Rough figures, taken from calculations and perturbed at random

wurtzite ZnO [P63mc], Si on Zn's site next to a vacancy of O by approximate HSE06 (remark: Si_Zn–v_O(+4) may not be converged) => ε(+4/+2) measured down from the conduction band edge 1.54 eV